Calculated results with some random noise added

- rutile GeO2 (P42/mnm), substitutional As on the Ge site immediately neighbouring the Ga_Ge substitutional defect: approximate HSE06 binding energy (positive if they attract) (between neutral defects) 3.97 eV
- Hf0.5Zr0.5O2 in hafnia's polar orthorhombic form, with Hf and Zr in alternate (001) planes, La in place of one Hf atom next to a H interstitial: approximate HSE06 binding energy of the neutral pair 4.49 eV